# Learned estimates of DFT results for possibly hypothetical materials (not first-principles results)

Formula; Space group; Theory; Remark; Highest-frequency Γ mode without LO–TO splitting [1/cm]
GeNiO5Ti; No. 9; ML-r²SCAN+U; without LO-TO splitting; 817
IrO3Rb2; No. 15; ML-DFT (r2SCAN); without LO-TO splitting; 775
Bi2ClCoO4; No. 123; ML-DFT (r2SCAN); without LO-TO splitting; 600
Ba2HfN4Th; No. 99; ML-DFT (r2SCAN); without LO-TO splitting; 683
GdKNaO7SrV; No. 15; ML-DFT (r2SCAN); without LO-TO splitting; 939
B4CaO7; No. 63; ML-DFT (r2SCAN); without LO-TO splitting; 1289
GeO8Zr3; No. 83; ML-DFT (r2SCAN); without LO-TO splitting; 776
O9Rb2V4; No. 84; ML-PBEsol+U; without LO-TO splitting; 1008